Compound	Symmetry	Case	Functional	Remark	Result
Ga2GeTe	P-4m2	-	ML-DD-r2SCANH with spin-orbit coupling	-	predicted bandgap 0.7 eV
Ba4FeTaO8(11-1) surface	P1	from the bulk band edges	ML-r2SCAN+U	-	valence band maximum below the vacuum level 3.6 eV
CuIr2S4	Fd-3m	-	ML-r2SCAN	-	predicted bandgap 0.0 eV
In0.3125Ga0.6875As0.0625Sb0.9375/MgS heterojunction on InAs0.75P0.25(001)	-	-	ML-HSE06 + spin-orbit coupling	this method failed a lab check	Ev(first layer) - Ev(second layer) 2.5 eV
Fe4Ni2Pt	C2/m	-	ML-r2SCAN	-	bulk modulus 192 GPa
Ta3Ni2Se12	P3m1	-	ML-r2SCAN+rVV10	-	shear modulus of elasticity 21 GPa
SrSnO3	Pnma	Sm substitutional on Sr	ML-HSE06	further charges may be stable; 4f levels left out	donor level (0/+) above Ev 3.6 eV
K2AcBiTe4	P2/m	-	ML-r2SCAN+rVV10	-	effective mass of electrons 0.3 m_e
LaTiO3	Pnma	-	ML-HSE06	-	ε∞ 5.2
CaAlGe4PO13	C2	-	ML-r2SCAN	-	shear modulus of elasticity 53 GPa
Pt/CdS (10-10) interface	-	-	ML-r2SCAN	-	specific interface energy γi 0.9 J m⁻²
a-Ge2Ta2O9/1L WS2 gate stack	-	-	ML-r2SCAN with hybrid band edges	a learned potential made the glass; this method failed a lab check	Ec(insulator) - Ec(semiconductor) 0.8 eV
Pr3Pd6As5	Pmmn	single Pd ↔ As site swap, charge: 0	ML-r2SCAN	-	site-exchange energy for two neighboring atoms 1.6 eV
amorphous SiO2/HfO2 stack with an oxide layer whose cations are 50% boron and 50% calcium at a combined areal density of 10.9×10¹⁴ cm⁻²	-	-	ML-r2SCAN	a learned potential made the glass; this method failed a lab check; the HfO2 is largely crystalline	Vth shift -0.60 V
Ba2FeSbSe5(111) surface	Pnma	from the bulk band edges	ML-r2SCAN+rVV10	-	valence band maximum below the vacuum level 4.9 eV
amorphous Al63Zr37 oxynitride with 37% N	-	-	ML-r2SCAN+rVV10	a learned potential made the glass	density ρ 4.2 g/cm^3